ML-r²SCAN gives a (8-3-52)-oriented surface of Zn₈Ge₇NbF₄₈ in R-3 a surface energy σ of 0.42 J m⁻².

ML-r²SCAN predicts that the (110) surface of Zr8S3 in C2/m has a surface energy σ of 1.59 J m⁻².

ML-r²SCAN predicts that a (331)-oriented surface of KBaHgAs in F-43m has a surface energy σ of 0.40 J m⁻².

ML-r²SCAN+rVV10 gives the (105) surface of Ca11Bi10 in I4/mmm a surface energy σ of 0.67 J m⁻².